Estimates, from a fitted model

Columns: ML-estimated rigidity [GPa]; ML-estimated formation enthalpy [eV/atom]; ML-estimated volume per atom [Å³]
TaBiFe: 73, -0.01, 18.42
Zn2Si: 51, -0.06, 17.36
Sc3AsSe2: 49.9, -1.8, 20.2
CaS0.96Cr0.04O4: 28.3, -2.4, 13.08
Sb8.54Pt4Sn3.46: 41.0, -0.44, 24.8
Fe1.091Al1.7935Sc0.1145O4: 85, -2.9, 9.79
Bi2.08Ni0.78Sb0.03Sm0.97 (P4/nmm, No. 129): 29.2, -0.61, 24.9
Pr2Mn3Ag9As7: 31.0, -0.37, 19.38
GeSiO2: 36.8, -2.1, 15.32
LaFe4Al (P6/mmm, No. 191): 42.6, -0.14, 16.02
TaSiV: 123, -0.60, 14.58
Ti6AlNiC4: 116, -0.8, 12.08
P2Te3 (R-3m): 19.5, 0.03, 26.6
MoNbV0.92Li0.08: 59, -0.07, 15.82
Cr2CS: 99, -0.45, 11.03
Fe2CoB2: 115, -0.28, 8.77
Ti2CCo (P63/mmc, No. 194): 85, -0.58, 12.33
Sc0.2Ca0.8MoFe: 40.2, 0.02, 18.47
B2Co: 136, -0.19, 7.46
Sr0.1Ca0.9Al2Si2: 40.0, -0.34, 21.4
Cs2Ge3S7: 8.2, -0.8, 29.4
TmRe3AsP4: 100, -0.61, 15.77
Cr2NbSbS8: 29.7, -0.76, 19.59
NbRuMo: 84, -0.14, 15.65
La1.4Sr0.8Ca0.8Mn1.92C0.08O7: 70, -2.9, 12.43
Ti2GaTe: 50.0, -0.66, 18.79
Hf3AlCN: 126, -1.2, 14.57
Tb0.02Yb10.98Ge10: 34.9, -0.8, 22.6
CuSiN2: 93, -0.51, 10.05
Tb3Ga: 26.0, -0.43, 26.9
CeCu2.2Ge1.85Ga0.15: 52, -0.53, 17.44
Ge2Mo5P: 112, -0.30, 14.57